1. amorphous 58SnO2-15ZnO-14WO3-13SiO2 (mol%): ML-r²SCAN+rVV10 (remark: a learned potential made the glass) energy of formation from the elements -1.94 eV/atom
2. TiIr/Si(110) interface, with Pd segregation: ML-DFT-r2SCAN areal energy density of the interface 0.06 J/m2